1. Pb6CdWO10 [C2221, No. 20], (011) face, from the bulk band edges: ML-r2SCAN meta-GGA valence band maximum below the vacuum level 5.4 eV
2. Hf4ZnAl [P212121, No. 19]: ML-r2SCAN meta-GGA bulk modulus K 116 GPa